Approximate values from a learned model (not calculations):

Ba4Sb2Te2S5 (P4/mbm), (221)-oriented surface, from the bulk band edges; ML-r2SCAN+rVV10; ionization energy 4.34 eV
MoCa3O6 (P21/c), (11-1)-oriented surface, from the bulk band edges; ML-HSE06; ionization energy 6.85 eV
AsHS2 (Pna21), (120) surface, from the bulk band edges; ML-HSE06; ionization energy 6.33 eV
Fe2P2O7 (P21/c), (110) surface, from the bulk band edges; ML-r2SCAN+U; ionization energy 6.08 eV
BaTa2O6 (barium metatantalate) (P21), (010)-oriented surface, from the bulk band edges; ML-r2SCAN; ionization energy 6.40 eV
Ca2MnO4 (dicalcium manganate) (I4/mmm), (112)-oriented surface, from the bulk band edges; ML-HSE06; ionization energy 6.36 eV
BaGa2O4 (barium gallate) (Imma), (121)-oriented surface, from the bulk band edges; ML-HSE06; ionization energy 7.00 eV
NbTaTi4O13 (P2/m), (001)-oriented surface, from the bulk band edges; ML-r2SCAN; ionization energy 7.71 eV
SiO4S (Pna21), (100)-oriented surface, from the bulk band edges; ML-r2SCAN; ionization energy 8.35 eV
RuGaSr2O6 (C2), (150)-oriented surface, from the bulk band edges; ML-r2SCAN; ionization energy 5.62 eV
AlGaAsP (Pmm2), (132)-oriented surface, from the bulk band edges; ML-r2SCAN; ionization energy 5.46 eV
Cu2ZnSiSe2S2 (C2), (10-1) surface, from the bulk band edges; ML-HSE06; ionization energy 5.89 eV
Fr2SeF6 (P-3m1), (01-12)-oriented surface, from the bulk band edges; ML-HSE06; ionization energy 7.08 eV
ScMnGaO5 (Pbam), (100) surface, from the bulk band edges; ML-r2SCAN+U; ionization energy 6.87 eV
Mg2SnO4 (magnesium orthostannate) (Pnma), (100)-oriented surface, from the bulk band edges; ML-HSE06; ionization energy 6.89 eV
ZnP2N4 (R-3), (11-20)-oriented surface, from the bulk band edges; ML-r2SCAN; ionization energy 6.66 eV